Surrogate-model predictions

tetragonal W5Si3(101) on a foordite SnNb2O6(100) substrate by ML-r2SCAN+rVV10 (remark: this method failed a lab check: work of separation) -> work of separation (WoS) 2 J/m²
P-3m1 ZrTe2(0001) on P4/mmm FeNi(001) by ML-r2SCAN+rVV10 -> work of separation (WoS) 1.1 J/m²
I4/mmm In(001) on R-3m YOF(0001) by ML-r2SCAN+rVV10 (remark: this method failed a lab check: work of separation) -> work of separation (WoS) 0.3 J/m²
orthorhombic IrSi(101) on a cubic MgAu(110) substrate by ML-r2SCAN+rVV10 -> work of separation (WoS) 2.4 J/m²